Estimates for ideal, clean interfaces

With ML-r2SCAN+rVV10, we obtain for W(110)/LiCl(001) (remark: this method failed a lab check: a work of adhesion's change between two substrates) an interfacial work of separation of 0.36 J/m^2.
Calculations on hexagonal Re(10-10) with a hexagonal YB2(11-20) overlayer with ML-r2SCAN+rVV10 yield an interfacial work of separation of 3.97 J/m^2.
With ML-r2SCAN+rVV10, we obtain for rhombohedral BaNiF6(11-20) with a hexagonal InN(0001)B overlayer an interfacial work of separation of 1.68 J/m^2.
With ML-r2SCAN+rVV10, we obtain for cubic Mo3Si(110) with a tetragonal ZrH2(112) overlayer an interfacial work of separation of 3.19 J/m^2.
Calculations on orthorhombic FeAs2(010) with an orthorhombic Ni2Si(100) overlayer with ML-r2SCAN+rVV10 (remark: this method failed a lab check: work of separation) yield an interfacial work of separation of 2.42 J/m^2.
Calculations on W(110) [Im-3m] with a hexagonal Pd2Ge(11-21) overlayer with ML-r2SCAN+rVV10 yield an interfacial work of separation of 3.95 J/m^2.
Calculations on cubic ZrB12(111) with a cubic Co2FeSi(111) overlayer with ML-r2SCAN+rVV10 yield an interfacial work of separation of 5.49 J/m^2.
With ML-r2SCAN+rVV10, we obtain for cubic AlAs(110) with a rhombohedral PtCoO2(01-12) overlayer (remark: this method failed a lab check: work of separation) an interfacial work of separation of 1.27 J/m^2.
Calculations on cubic K3OI(100) with an orthorhombic BeAl2O4(101) overlayer with ML-r2SCAN+rVV10 yield an interfacial work of separation of 1.94 J/m^2.
Calculations on trigonal BaMg2Sb2(0001) with a rhombohedral GeSb2Te4(0001) overlayer with ML-r2SCAN+rVV10 yield an interfacial work of separation of 0.39 J/m^2.
Calculations on cubic YZn(110) with a tetragonal TiAl(101) overlayer with ML-r2SCAN+rVV10 yield an interfacial work of separation of 2.8 J/m^2.
With ML-r2SCAN+rVV10, we obtain for cubic BaMoO3(100) with a cubic Ag(111) overlayer an interfacial work of separation of 1.26 J/m^2.
Calculations on tetragonal NbRu(111) with a hexagonal Pt2Ge(10-11) overlayer with ML-r2SCAN+rVV10 yield an interfacial work of separation of 4.32 J/m^2.
Calculations on hexagonal GaN(10-10) with a hexagonal Ti2GaC(10-10) overlayer with ML-r2SCAN+rVV10 (remark: this method failed a lab check: work of separation) yield an interfacial work of separation of 1.62 J/m^2.
With ML-r2SCAN+rVV10, we obtain for rhombohedral Ti8C5(01-12) with a hexagonal BaAg5(10-10) overlayer an interfacial work of separation of 1.97 J/m^2.
Calculations on P6/mmm TaB2(10-11) on Fm-3m PbSe(110) with ML-r2SCAN+rVV10 (remark: this method failed a lab check: work of separation) yield an interfacial work of separation of 1.12 J/m^2.